Machine-learning estimates, not calculations

Crystal, Functional, Remark, W_sep [J/m^2]
cubic AlP(110) grown on cubic LiBr(110), estimated r2SCAN+rVV10, -, 0.85
tetragonal TiAl(110) grown on trigonal Co2AlSi2(0001), estimated r2SCAN+rVV10, -, 3.23
trigonal ZrTe2(0001) grown on tetragonal Ti5Se4(110), estimated r2SCAN+rVV10, -, 0.55
tetragonal FeF2(110) grown on rock-salt MgO(100), estimated r2SCAN+rVV10, -, 1.06
monoclinic CuNbO3(110) grown on cubic CdTe(100), estimated r2SCAN+rVV10, -, 0.66
Sr(001) on Ti-ended Ti3AlC2(0001) (312 MAX structure), estimated r2SCAN+rVV10, "this method has passed no lab check, and failed one on pairs that react", 1.6
hexagonal TaB2(10-11) grown on NiAs-type RhTe(10-11), estimated r2SCAN+rVV10, -, 2.51
orthorhombic NiGe(101) grown on TiSi2-type RuAl2(101), estimated r2SCAN+rVV10, this method failed a lab check: work of separation, 3.22
Fm-3m NdS(100) on Fm-3m NaI(100), estimated r2SCAN+rVV10, this method failed a lab check: work of separation, 0.33
Ca(001) on LaInO3(001) (orthorhombic perovskite structure), estimated r2SCAN+rVV10, this method failed a lab check: a work of adhesion's change between two substrates, 2.4
Cmcm ScSi(010) on Pnma Pt3Ge2(001), estimated r2SCAN+rVV10, -, 2.52
P63/mmc Lu(0001) on Fm-3m HoTe(100), estimated r2SCAN+rVV10, -, 1.77
orthorhombic ZrSi(010) grown on cubic YB12(111), estimated r2SCAN+rVV10, -, 4.03
I41/amd MoB(001) on Pm-3m PbTiO3(110), estimated r2SCAN+rVV10, this method failed a lab check: work of separation, 1.69
CsCl-type PrHg(111) grown on orthorhombic Ag2SiO3(001), estimated r2SCAN+rVV10, this method failed a lab check: work of separation, 2.84
Pnma Pt2Ge3(100) on I4/mmm TaNi2(001), estimated r2SCAN+rVV10, -, 3.7
orthorhombic BiTi8O7(010) grown on hexagonal Mg(10-10), estimated r2SCAN+rVV10, -, 1.28
Fm-3m Cu(111) on I41/a HfGeO4(103), estimated r2SCAN+rVV10, this method failed a lab check: work of separation, 1.43
hexagonal ZnO(10-10) grown on tetragonal BaHI(001), estimated r2SCAN+rVV10, -, 0.38
orthorhombic Ta5B6(111) grown on rock-salt ThP(100), estimated r2SCAN+rVV10, -, 2.55
orthorhombic Ag3Sn(001) grown on delafossite PtCoO2(11-20), estimated r2SCAN+rVV10, -, 1.86
β′-NbRu(101) grown on L10 MnPt(001), estimated r2SCAN+rVV10, -, 4.21
TaN(11-20) [P-62m] grown on L12 VIr3(110), estimated r2SCAN+rVV10, -, 3.25
cubic Ir(110) grown on bcc K(110), estimated r2SCAN+rVV10, -, 1.52